Estimated by a model fitted to DFT

compound	functional	remark	work of separation [J/m²]
Pnnm FeAs2(101) on I-4 ZnAl2Te4(100)	ML-predicted r²SCAN+rVV10	-	0.6
orthorhombic RuAs2(010) on a loellingite FeAs2(010) substrate	ML-predicted r²SCAN+rVV10	-	3.4
hexagonal Ti(0001) on a cubic HfW2(111) substrate	ML-predicted r²SCAN+rVV10	-	5.8
I4/mmm WSi2(101) on P213 FeSi(110)	ML-predicted r²SCAN+rVV10	this method failed a lab check: work of separation	3.9
cubic InAs(110) on an orthorhombic LaGaO3(001) substrate	ML-predicted r²SCAN+rVV10	-	0.8
trigonal HfTe2(0001) on an antifluorite Ir2P(110) substrate	ML-predicted r²SCAN+rVV10	-	0.9
SiO2(0001) (quartz type)/Zr(0001) interface	ML-predicted r²SCAN+rVV10	this method failed a lab check: a work of adhesion's change between two substrates	0.5
cubic AlAs(110) on an α-Nd2S3(101) substrate	ML-predicted r²SCAN+rVV10	-	0.6